About these data: all values are estimated by a machine-learned model of the named method and are neither calculated nor measured. Some random noise has been added.

With ML-HSE06, the binding energy (positive if they attract) (between neutral defects) for La on Al's site next to Sb on O's site in theta-Al2O3 (C2/m) is -0.72 eV.
For the (Va$_{Zr}$–Pt$_{i}$) defect complex in monoclinic ordered Hf$_{0.5}$Zr$_{0.5}$O$_{2}$ (Pc, ordered alloy phase), the ML-HSE06 pairing energy for neutral defects (positive if bound) is 10.20 eV.
Using ML-r2SCAN, we find that the relaxed work of separation (cost per unit area of detaching the film, with the impurity on the more favourable face) for an overlayer of Nb (110) on NaCl (110) with 13.7 atoms of fluorine per square nanometre at the buried interface (remark: not checked against measurements) is about 0.1 J m-2.
If ML-HSE06 is used for the complex formed by an interstitial H atom and a Ta-for-Si substitution in zinc blende Si0.5Ge0.5 (ordered alloy structure), the resulting Eb (neutral defects, > 0 is attractive) is 1.7 eV.
The defect-pair binding energy (all species neutral, positive for attraction) for an added manganese atom on top of the layer in the first coordination shell of the chlorine adatom in 1L MoSe2, according to ML-HSE06, is 2.4 eV.
Applied to the Bi (0001)/polar orthorhombic hafnia-structured HfO2 (110) stack with 4.8e14 carbon atoms per square centimetre between the layers (remark: this method failed a lab check: a work of adhesion's change between two substrates), ML-r²SCAN+rVV10 gives the impurity-modified work of separation as 0.5 J m-2.
With the ML-r2SCAN functional, the energy of segregation (dopant at the optimal interface site minus dopant in the semiconductor) for TiIr on Ge (001) with the F_i defect at the interface (remark: an idealized interface) works out to -1.97 eV.
We consider a substitutional gallium atom where W meets Si (111) (remark: an idealized interface), for which the ML-r2SCAN segregation energy per dopant atom is -0.28 eV.
With exchange and correlation described by ML-HSE06, the binding energy (positive if they attract) (between neutral defects) for the Pt_i-v_Mg associate in B1 MgO is 7.32 eV.
Evaluating the binding energy of the complex (neutral defects, positive means attraction) for an As-on-Ga substitution paired with Zr in an interstitial position in GaSb (gallium(III) antimonide) with ML-HSE06 gives 1.13 eV.
Next is a complex of chromium in an interstitial position and iron incorporated on the aluminum sublattice in wurtzite aluminium nitride, where ML-HSE06 puts the binding energy (positive if they attract) (between neutral defects) at about 2.6 eV.
The short answer is that the ML-r2SCAN relaxed work of separation (cost per unit area of detaching the film, with the impurity on the more favourable face) for ZnAl2O4 (001) coated with Sn (100), with 9.2e14 sulfur atoms per square centimetre at the boundary (remark: not checked against measurements) is about 0.19 J m-2.
The predicted relaxed separation work for Ag (001) on Ta-terminated Ta2B (001) with oxygen at a dose of 7.5e14 cm^-2 trapped beneath the film (remark: this method has passed no lab check, and failed one on pairs that react), using ML-r²SCAN+rVV10, is about 0.9 J m-2.
